Estimates, from a fitted model

# ML-estimated band gap [eV]; ML-estimated volume per atom [Å³]
Zn0.9299Cd0.07S = 3.5, 20.2
SbAuS4 = 1.4, 24.1
Br10Ce6Rh = 1.3, 32.9
CsAl0.62W1.38O6 (space group Fd-3m, #227) = 4.0, 16.29
Bi3La0.15B0.85TeO9 = 2.8, 14.17
potassium tetrasulfide (KS2) = 2.4, 27.5
SnBiSbTe1.6S2.4 = 0.59, 27.8
CuAl0.24Ga0.76Te2 = 1.4, 27.0
ZnSr3Te4 = 2.4, 33.6
Ag2GeMnSe4 = 1.5, 25.0
In0.08Ga0.92N = 3.0, 11.80
Sn2SbS1.87Se0.13I3 = 1.6, 33.0
Cu2O6SbSm = 2.3, 12.03
Br8Cs2Hg3 = 3.1, 36.6
GdOI = 4.5, 24.6
Ni0.3Mg0.7F2 = 6.4, 10.89